| Crystal | Symmetry | Case | Method | Remark | Result |
|---|---|---|---|---|---|
| MnBiO4 | Cmcm | - | ML-HSE06 | - | predicted Eg 2.07 eV |
| amorphous Hf73Ni17B10 | - | - | ML-r²SCAN | a learned potential made the glass; the modulus is about 15% above a fully relaxed glass's | Young's modulus 98 GPa |
| GaY2LiNaS5 | R3, No. 146 | (11-20) face | ML-r²SCAN | - | surface energy γ 0.57 J m-2 |
| V2C2Ge | R-3m | - | ML-r²SCAN | - | electrical resistivity at 300 K 32.2 uOhm cm |